In1 Pa1 Sc4 Se1 (space group C2/c) / ML-DFT-r2SCAN / shear modulus 38.7 GPa
Bi2 O6 Se1 (space group C2/c) / ML-DFT-r2SCAN / shear modulus 36.8 GPa
S4 Sn1 Sr3 (space group I4/mmm) / ML-r2SCAN+rVV10 / shear modulus 33.2 GPa
Sc3In2Ga2 (space group P4/mmm) / ML-DFT-r2SCAN / shear modulus 43.8 GPa